| Crystal | Method | Remark | Electron barrier [eV] |
|---|---|---|---|
| 4H-SiC(000-1)/La3Se4 interface | ML-r²SCAN with HSE06 band edges | this method failed a lab check | 2.32 |
| ZnO(000-1)/InP3 interface | ML-r²SCAN with HSE06 band edges | this method failed a lab check | 0.10 |